Estimated by a model fitted to DFT

{"compound": "TaMoN(001)/Ti4O5(100)", "method": "ML-estimated r²SCAN+rVV10", "work of separation per unit area [J m-2]": 1.93}
{"compound": "Zn(0001) on Al-ended Ti3AlC2(0001) (312 MAX structure)", "method": "ML-estimated r²SCAN+rVV10", "remark": "this method has passed no lab check, and failed one on pairs that react", "interface separation energy [J m-2]": 1.79}